Compound & Space group & Theory & Long-wavelength index of refraction \\
\hline
Cs₂LiRhCl₆ & Fm-3m, cubic & ML-r²SCAN shifted to the HSE06 gap & 1.88 \\
C8H14ClLa3O4S & P21 & ML-r²SCAN+rVV10 shifted to the HSE06 gap & 1.82 \\